Estimates for ideal, clean interfaces

We ran ML-estimated r²SCAN+rVV10 on P4/nmm ZrSiS(001) on P-1 HfZrO4(001) [baddeleyite (001)] (remark: this method failed a lab check: work of separation) and found that its work of separation W_sep is 1.9 J/m². We ran ML-estimated r²SCAN+rVV10 on Cmcm CaAg(001) on F-43m InP(110) (remark: this method failed a lab check: work of separation) and found that its work of separation W_sep is 1.6 J/m². We ran ML-estimated r²SCAN+rVV10 on delafossite-type PdCoO₂(011̄2) with a titanium(0001) overlayer (remark: this method has passed no lab check, and failed one on pairs that react) and found that its work of separation W_sep is 4.9 J/m². We ran ML-estimated r²SCAN+rVV10 on hexagonal rhodium monotelluride (101̄1) on orthorhombic dicalcium silicide (001) (remark: this method failed a lab check: work of separation) and found that its work of separation W_sep is 1.8 J/m². When orthorhombic diniobium carbide (201) on tetragonal PdHg(101) is calculated with ML-estimated r²SCAN+rVV10, the work of separation W_sep is 3 J/m². When Fm-3m Al(111) on F-43m ZrCoBi(110) is calculated with ML-estimated r²SCAN+rVV10 (remark: this method failed a lab check: work of separation), the work of separation W_sep is 2.1 J/m². When orthorhombic titanium monosilicide (001) on trigonal SrMg₂Bi₂(0001) is calculated with ML-estimated r²SCAN+rVV10 (remark: this method failed a lab check: work of separation), the work of separation W_sep is 1.2 J/m². When rhombohedral MgAl₂Se₄(0001) on rhombohedral SrZrN₂(101̄4) is calculated with ML-estimated r²SCAN+rVV10, the work of separation W_sep is 0.4 J/m². When cubic iridium(110) on cubic niobium nitride (100) is calculated with ML-estimated r²SCAN+rVV10, the work of separation W_sep is 3.9 J/m². When cubic ruthenium aluminide (100) on orthorhombic zinc chloride (010) is calculated with ML-estimated r²SCAN+rVV10 (remark: this method failed a lab check: work of separation), the work of separation W_sep is 1.7 J/m². When γ-LiAlO2-type lithium aluminate (100) with a vanadium(110) overlayer is calculated with ML-estimated r²SCAN+rVV10 (remark: this method failed a lab check: a work of adhesion's change between two substrates), the work of separation W_sep is 0.9 J/m². When monoclinic Pd₅B₂(100) on orthorhombic Y₃Ge₄(001) is calculated with ML-estimated r²SCAN+rVV10, the work of separation W_sep is 3.1 J/m². When cubic SrHg(111) on rhombohedral La₄Ti₃O₁₂(0001) is calculated with ML-estimated r²SCAN+rVV10 (remark: this method failed a lab check: work of separation), the work of separation W_sep is 1.6 J/m². We ran ML-estimated r²SCAN+rVV10 on hexagonal zirconium monotelluride (101̄0) on rhombohedral Pd₂₀Te₇(011̄2) and found that its work of separation W_sep is 1.1 J/m². We ran ML-estimated r²SCAN+rVV10 on N-terminated tantalum nitride (101̄2) (tungsten carbide type) with an AgMg(110) overlayer (remark: this method has passed no lab check, and failed one on pairs that react) and found that its work of separation W_sep is 2.1 J/m². When Im-3m Nb(110) on Pm-3m FeNi3(100) is calculated with ML-estimated r²SCAN+rVV10, the work of separation W_sep is 5.1 J/m². We ran ML-estimated r²SCAN+rVV10 on P6/mmm LaGa2(0001) on Pca21 HfO2(100) (remark: this method failed a lab check: work of separation) and found that its work of separation W_sep is 1.8 J/m². We ran ML-estimated r²SCAN+rVV10 on rhombohedral KYS₂(101̄1) on tetragonal tin dioxide (100) and found that its work of separation W_sep is 0.7 J/m². We ran ML-estimated r²SCAN+rVV10 on orthorhombic Sr₂PdO₃(001) on trigonal hafnium disulfide (0001) and found that its work of separation W_sep is 0.5 J/m². We ran ML-estimated r²SCAN+rVV10 on trigonal Ni₂In₃(011̄1) on cubic titanium nitride (100) and found that its work of separation W_sep is 1.7 J/m². We ran ML-estimated r²SCAN+rVV10 on Ta-terminated tantalum nitride (101̄2) (tungsten carbide type) with a sodium(110) overlayer (remark: this method has passed no lab check, and failed one on pairs that react) and found that its work of separation W_sep is 1.4 J/m². When Pa-3 SrN2O6(111) on Pnma GdGaO3(110) is calculated with ML-estimated r²SCAN+rVV10, the work of separation W_sep is 1 J/m². When trigonal ditantalum nitride (0001) on orthorhombic CaAg(010) is calculated with ML-estimated r²SCAN+rVV10, the work of separation W_sep is 2.2 J/m². We ran ML-estimated r²SCAN+rVV10 on tetragonal manganese aluminum (001) on trigonal CaZn₂As₂(0001) (remark: this method failed a lab check: work of separation) and found that its work of separation W_sep is 2 J/m².